Machine-learning estimates, not calculations

ML-HSE06 gives Li substituting for Hf paired with a Mn atom at an interstitial site in monoclinic HfO2 a stabilization energy of the pair in Li_Hf(-1) + Mn_i(+4) → Li_Hf–Mn_i(+3) of 3.26 eV.
ML-estimated HSE06 predicts that As on O's site next to La on Al's site in α-Al2O3 has an energy released by the reaction As_O(-1) + La_Al(0) → As_O–La_Al(-1) of 0.28 eV.
surrogate HSE06 gives P on Si's site next to Pt on C's site in 4H-SiC a charge-conserving binding energy for P_Si(+1) + Pt_C(+2) → P_Si–Pt_C(+3) of -0.51 eV.